At the ML-PBE0 level, vanadium at the Hf position in hafnia (HfO2) in Pca21, #29 (remark: further charges may be stable) shows a (0/1−) thermodynamic transition level above the valence band edge of 2.51 eV.
At the ML-r2SCAN with HSE06 band edges level, the divanadium carbide–H-terminated diamond(110) interface (remark: this method failed a lab check) shows an electron barrier height of 4.85 eV.
According to ML-r²SCAN, the MgCu2–AlGaAs2(001) interface has a specific interface energy γi of 0.53 J m-2.
According to ML-r2SCAN+rVV10, Co70Si30 metallic glass (at.%, density 2.008 g/cm³) (remark: a learned potential made the glass) has a Young's modulus of 179 GPa.
At the ML-r2SCAN+rVV10 level, a-(Nb2O5)0.492(TiO2)0.438(Ta2O5)0.07 (remark: a learned potential made the glass) shows a per-atom formation energy of -2.98 eV atom⁻¹.
According to ML-r2SCAN+rVV10 with HSE06 band edges, a platinum(001) coating on lanthanum aluminate (10−14) has an electron barrier height of 2.37 eV.
At the ML-r2SCAN+rVV10 level, Zr8As7 in C2/m, #12 shows a shear modulus of 65 GPa.
According to ML-r2SCAN+rVV10, an I4/mmm indium(110)/Pm-3n V3Pt(100) stack, lattice match 2 (remark: this method failed a lab check) has a work of separation of 2.74 J m-2.
At the ML-r²SCAN level, B6TeO12 in R-3, #148 (remark: without LO-TO splitting) shows a highest optical phonon frequency at Γ of 1580 cm-1.
According to ML-r2SCAN+rVV10, Pm-3m KTaO3(110) on R-3m NaRhO2(10-14) (remark: this method failed a lab check) has a work of separation of 0.92 J m-2.
At the ML-HSE06 level, interstitial Sb in In3AlSb4 in I-42m (remark: further charges may be stable) shows a (1+/0) thermodynamic transition level above the valence band edge of 0.54 eV.
According to ML-r²SCAN, the (0001) surface of Hf4Zr15N20 in P-3m1 has a vacuum work function of 5.98 eV.
At the ML-r2SCAN+rVV10 level, LiCd2AsSe in R3m, #160 shows an estimated electronic band gap of 0.54 eV.
At the ML-r2SCAN with HSE06 band edges level, the point defect V_Se in Nd3SbSe3 in R3c, #161 (in the growth regime where the defect forms most readily) (remark: further charges may be stable) shows a defect formation energy at mid-gap of 0.94 eV.
According to ML-r2SCAN+rVV10, ThMgHSICl2 in R3m, #160 has a conduction-band effective mass of 3.4 mₑ.
At the ML-r²SCAN level, Mn and Nb on each other's sites in Nb8Mn in I4/mmm (charge: 0) shows an energy cost of swapping two nearby atoms of -0.10 eV.
According to ML-r²SCAN, VGa2Al in I4/mmm has an E_f of -0.25 eV atom⁻¹.
According to ML-r²SCAN, the (01-13) surface of K2Na5F in P-3m1 has a vacuum work function of 2.44 eV.
According to ML-r2SCAN+rVV10, amorphous Si22As17Se61 (remark: a learned potential made the glass) has a mass density (ρ) of 3.61 g cm⁻³.
According to ML-HSE06 on a learned potential's paths, Te vacancy (V_Te) diffusion in SrSb2Te4 in P21/m, #11 (ion charge: -2, path: the easiest) has a migration energy barrier of 0.72 eV.
According to ML-r2SCAN+rVV10 with HSE06 band edges, F-43m zinc sulfide (110) deposited on P21/m Zn3Mo2O9(10-2), lattice match 2 has a hole barrier from ZnS into Zn3Mo2O9 of 1.23 eV.
According to ML-r2SCAN+rVV10, a Cu3Au(111) coating on W-terminated tungsten carbide (0001) (remark: this method failed a lab check) has a work of separation of 3.97 J m-2.
According to ML-HSE06 + spin-orbit coupling, the Si0.75Ge0.21875Sn0.03125–SiGe (Ge fraction 0.125) heterointerface, coherently strained to (001)-oriented Si0.90625Ge0.09375 (remark: this method failed a lab check) has an electron barrier from Si0.75Ge0.21875Sn0.03125 into Si0.875Ge0.125 of -0.03 eV.
At the ML-r²SCAN level, Hf6GaAg5Sn in P63mc, #186 shows a bulk modulus K of 123 GPa.